InCs₃As₂ (Ibam); ML-r2SCAN+rVV10; bulk modulus: 17 GPa
Y4SiS3 (Pm-3m); ML-LDA; bulk modulus: 99 GPa